However they are worded, all statements below give machine-learned estimates of the named method's results, not calculations or measurements. Some random noise has been added.

The short answer is that the ML-estimated r2SCAN segregation energy (dopant energy at the best interface site minus that inside the semiconductor) for the S_i defect at an interface site in the amorphous Si0.6Ca0.4O1.16N0.29/SiGe(001) stack (remark: an idealized interface; a learned potential made the glass) is -0.43 eV.
Modelling Sb substituting for Si located at the SiGe(001)/Yb boundary (remark: an idealized interface) with ML-estimated r2SCAN, one finds that the segregation energy (minimum dopant energy over interface sites minus its energy within the semiconductor) is about -1.6 eV.
The ML-estimated r2SCAN functional places the minimum segregation energy (interface minus semiconductor interior, at the most favourable site) for the Ru interstitial at the SiGe(001) face beneath a layer of Cr3Si (A15) (remark: an idealized interface) at -2.7 eV.
Method: ML-estimated r2SCAN; property: segregation energy (best interface site versus semiconductor bulk, negative values favour pile-up); structure: an extra Al atom between lattice sites at the interface that Ge(001) forms with WSi2 (MoSi2 type) (remark: an idealized interface); value: -2.7 eV.
The ML-estimated r2SCAN result for the bulk-to-interface transfer energy (dopant energy at the best interface site minus that in the semiconductor) of the CuZn/Ge(111) heterointerface hosting one Te atom in place of a host Ge atom (remark: an idealized interface) is -1.2 eV.
The ML-estimated r2SCAN segregation energy (minimum dopant energy over interface sites minus its energy within the semiconductor) for an extra Al atom between lattice sites placed at the Ti-on-Si(001) interface (remark: an idealized interface) is about -2.2 eV.
Entry for substitutional Mg in the interfacial region of CuAl2 (relaxed from COD 9012196)/Si(001) (remark: an idealized interface): ML-estimated r2SCAN best-site segregation energy = -3.0 eV.
Going by ML-estimated r2SCAN, the solute segregation energy (energy with the dopant at its preferred interface site less that with it in the semiconductor) for one Pt atom in an interstitial position in the interfacial region of ScAl3/Si(110) (remark: an idealized interface) should be about -2.6 eV.
For the O interstitial at an interface site in the W (bcc)/Si(001) stack (remark: an idealized interface), the ML-estimated r2SCAN segregation energy per atom (most stable interface position minus a position inside the semiconductor) is -0.37 eV.
Turning to the TiRh3/SiGe(110) heterointerface hosting Nb at an interstitial site (remark: an idealized interface), the ML-estimated r2SCAN segregation energy (negative when the best interface site is more stable than a site inside the semiconductor) amounts to about -1.8 eV.
For the Be_Si substitutional defect placed at the Sn-on-Si(001) interface (remark: an idealized interface), the interface segregation energy at the ML-estimated r2SCAN level of theory is -1.2 eV.
Question: For the Ni3Ge/Ge(110) interface with the C_i defect (remark: an idealized interface), what is the dopant segregation energy (best interface site relative to the semiconductor interior, negative if the interface is preferred) in ML-estimated r2SCAN? Answer: -1.67 eV.
For the bulk-to-interface segregation energy of S on the Si sublattice where PdGa meets Si(110) (remark: an idealized interface), ML-estimated r2SCAN yields -1.9 eV.
